## NaBe2AlS4 in I-42m
ML-r²SCAN results
hole mass (along c): 1.69 m_e